# A fitted model's guesses for real and hypothetical materials (not calculations)

At the ML-r²SCAN+D3 level, non-crystalline Se-Ge (34 at.% Ge, balance Se) (remark: a learned potential made the glass) shows an energy of formation of -0.17 eV per atom.
At the ML-r²SCAN+D3 level, non-crystalline S-Ga (11 at.% Ga, balance S) (remark: a learned potential made the glass) shows an energy of formation of -0.09 eV per atom.
At the ML-r2SCAN level, amorphous Se73Ta27 oxide (remark: a learned potential made the glass) shows an energy of formation of -1.89 eV per atom.
At the ML-r²SCAN+D3 level, non-crystalline Ge-Ga (12 at.% Ga, balance Ge) (remark: a learned potential made the glass) shows an energy of formation of -0.20 eV per atom.